These calculated values have been blurred a little, so none is exact.

Question: For O on N's site next to interstitial F in wurtzite GaN (P63mc) (remark: F_i can rearrange into a lower defect), what is the binding energy (positive if they attract) (between neutral defects) in approximate DFT-HSE06? Answer: about 3.50 eV.
For the Sn-Ge pair (Sn_In–Ge_In) in bixbyite In2O3, we find the approximate DFT-HSE06 binding energy (positive if they attract) (between neutral defects) to be about -0.87 eV.
According to approximate DFT-HSE06, the binding energy (positive if they attract) (between neutral defects) for the Na-Cl pair (Na_Cd–Cl_Te) in zinc-blende CdTe (No. 216) equals about 2.5 eV.
Approximate DFT-HSE06 binding energy (positive if they attract) (between neutral defects) for Ge on C's site next to O on C's site in C (Fd-3m): 2.73 eV.
Within the approximate DFT-HSE06 approximation, the binding energy (positive if they attract) (between neutral defects) for the vacancy-Sn pair (V_Ga–Sn_In) in InGaZnO4 (No. 10, ordered alloy) (remark: the host may rearrange around v_Ga(0); v_Ga can rearrange into a lower defect) takes the value about 1.9 eV.
This section concerns O on Se's site next to O on Se's site in 2H-WSe2 (P63/mmc), whose binding energy (positive if they attract) (between neutral defects) in approximate DFT-HSE06 is 0.12 eV.
In the approximate DFT-HSE06 description of the vacancy-F pair (V_Si–F_C) in 4H-SiC (No. 186) (remark: v_Si can rearrange into a lower defect), the binding energy (positive if they attract) (between neutral defects) is 5.8 eV.
In this work, the binding energy (positive if they attract) (between neutral defects) for the Lu-La pair (Lu_Hf–La_Hf) in baddeleyite-type HfO2 (remark: the host may rearrange around La_Hf–Lu_Hf(0)) at the approximate DFT-HSE06 level is about 1.05 eV.
When the H-Cl pair (H_i–Cl_O) in beta-Ga2O3 (No. 12) is treated with approximate DFT-HSE06, the binding energy (positive if they attract) (between neutral defects) is about -0.4 eV.
Approximate DFT-HSE06 puts the binding energy (positive if they attract) (between neutral defects) for the Sc-N pair (Sc_Zr–N_O) in monoclinic ZrO2 (No. 14) (remark: N_O–Sc_Zr(0) is lower with its parts further apart) at 2.4 eV.
Turning to the Sn-F pair (Sn_Si–F_O) in alpha-quartz SiO2 (remark: the host may rearrange around F_O(0)), the approximate DFT-HSE06 binding energy (positive if they attract) (between neutral defects) amounts to 2.33 eV.
The approximate DFT-HSE06 number for the binding energy (positive if they attract) (between neutral defects) of the H-vacancy pair (H_i–V_O) in ZrSiO4 (No. 141) is 3.02 eV.
